A fitted model's guesses for possibly hypothetical materials:

[ML-HSE06] Ca6Te5S(110) surface (C2/m, #12), from the bulk band edges: valence band maximum below the vacuum level = 5.11 eV
[ML-r2SCAN with HSE06 band edges] YSi3N5 (P212121, #19), Sr substitutional on N (remark: further charges may be stable): acceptor ionization energy (0/1−) = 3.57 eV
[ML-r2SCAN+rVV10] Si0.57As0.25Te0.12S0.06 glass (remark: a learned potential made the glass): ΔEf = 0.04 eV per atom
[ML-r2SCAN+rVV10 with HSE06 band edges] F-43m CdSe (100) contacted by Pm-3m LaSn3 (110) (remark: this method failed a lab check): electron Schottky barrier = -0.11 eV
[ML-r2SCAN+U] Sc2AlCrO6 (R3): effective mass of electrons = 4.9 m0
[ML-r2SCAN] Ca2Mg3ZnSi4 (P4): estimated Eg = 0.00 eV
[ML-HSE06] GdCuS2 (P21/c): electronic part of the relative permittivity (εel) = 7.64
[ML-r2SCAN+rVV10 with HSE06 band edges] Re(0001) on Y2SiO5(−111) (X2 oxyorthosilicate structure): electron Schottky barrier = 2.85 eV
[ML-PBEsol] RuAl2Ba3N4 (R3, #146): ρ(300 K) = 104 μΩ·cm
[ML-r2SCAN+rVV10 with HSE06 band edges] I4/mmm Ba4As2O (001)/Cmc21 Ge2ON2 (110) interface: valence band discontinuity ΔEv (positive if higher in the film) = 2.93 eV
[an ML model of a dielectric-dependent hybrid + SOC] BaTiO3/SrHf0.5Ti0.5O3 heterojunction, (001) orientation, at the in-plane lattice constant of BaSn0.5Ge0.5O3 (remark: this method failed a lab check): conduction band discontinuity ΔEc (positive if higher in the second layer) = 1.06 eV
[ML-G0W0 with spin-orbit coupling] SnTe2 (I-42d, #122): estimated Eg = 1.09 eV
[ML-r2SCAN] V2AlC in contact with Cd2SeTe (001): interfacial energy = 0.40 J m⁻²
[ML-r2SCAN] crystalline Nb3Ni/Al2O3 (remark: a learned potential made the glass; this method failed a lab check): effective workfunction Φ_eff = 4.00 eV
[ML-r2SCAN with HSE06 band edges] LaPb3 in contact with GaAs (110) (remark: this method failed a lab check): electron Schottky barrier = 0.63 eV
[ML-HSE06] CdMgSe2 (P-4m2, #115), Gd substitutional on Mg (remark: further charges may be stable; 4f levels left out): trap level Et − Ev (1+/0) = 2.49 eV
[ML-r2SCAN+rVV10 with HSE06 band edges] Os (10-10) contact to 1L ZrNCl (remark: this method failed a lab check): electron Schottky barrier = 0.21 eV
[ML-r2SCAN] B0.66Co0.34 glass (remark: a learned potential made the glass): ΔEf = -0.02 eV per atom
[ML-r2SCAN+rVV10 with HSE06 band edges] PdBe2Se2S (P-4m2, #115), antisite Be on the Pd sublattice (remark: further charges may be stable): acceptor ionization energy (0/1−) = 1.61 eV
[ML-r2SCAN] Ti3Al4O12 (R-3, #148), Al_Ti–Ti_Al double antisite, charge: 0: close anti-site pair energy = 0.60 eV
[ML-HSE06] SrFeAsO (P4/nmm): estimated Eg = 0.69 eV
[ML-r2SCAN] Zr8Ti8SnPb15O48 (R-3): estimated Eg = 2.29 eV
[ML-r2SCAN+rVV10] Ge0.47Te0.42Se0.11 glass (remark: a learned potential made the glass): ρ = 5.38 g/cm³
[ML-r2SCAN+rVV10 with HSE06 band edges] Ga (010)/ilmenite-structured MgTiO3 (10−14) interface: electron Schottky barrier = 1.05 eV